However they are worded, all statements below give machine-learned estimates of the named method's results, not calculations or measurements. Some random noise has been added.

Next is a pair made of the palladium interstitial and the arsenic vacancy in zinc-blende aluminium arsenide, where surrogate HSE puts the binding energy (positive if they attract) (between neutral defects) at about 3.5 eV.
Surrogate HSE binding energy (positive if they attract) (between neutral defects) for a pair made of S in an interstitial position and Re on the Ga site in zinc-blende GaP: 1.2 eV.
Turning to Agᵢ-Zr_{Zn} in zinc blende ZnS (F4̄3m, No. 216), the surrogate HSE association energy (neutral defects, positive means attraction) amounts to 0.5 eV.
Next is the Mo interstitial at the junction of Ta5Sb4 and germanium(111) (remark: an idealized interface), where surrogate r²SCAN puts the segregation energy per atom (most stable interface position minus a position inside the semiconductor) at -2.44 eV.
Surrogate HSE predicts the binding energy (positive if they attract) (between neutral defects) for Bi on F's site next to Sn on Ca's site in CaF2 (Fm-3m) to be 5.14 eV.
For interstitial C bound to a cluster of one S substituted next to a vacancy in diamond-cubic Ge, the surrogate HSE trapping energy (energy released when the neutral cluster binds one more neutral interstitial) is 3.7 eV.
What does surrogate r²SCAN+rVV10 give for the relaxed interfacial work of separation of the tungsten(110)/rutile-type iridium oxide (100) stack with N impurities at 1.3e15 cm⁻² between the layers (remark: this method has passed no lab check, and failed one on pairs that react)? 3.14 J m⁻².
The total binding energy (fully separated minus clustered, neutral charge states throughout) that surrogate HSE assigns to the dopant-decorated vacancy Si3NV in diamond-cubic Ge (Fd-3m) is 1.27 eV.
Note that the surrogate r²SCAN work of separation after relaxation for ruthenium aluminide (110) in contact with α-MoB-type tungsten monoboride (112) across an interface containing 5.2 atoms/nm² of N (remark: not checked against measurements) is about 3.11 J m⁻².
Turning to a defect pair of Se on a lattice site and a W interstitial in diamond cubic Si, the surrogate HSE pairing energy (neutral pair from neutral constituents, energy cost of separating the pair) amounts to 0.8 eV.
For reference, the surrogate HSE pair binding energy (energy cost of separating the pair) for neutral defects for Y on Sn's site next to interstitial Pd in rutile SnO2 (P42/mnm) is 3.29 eV.
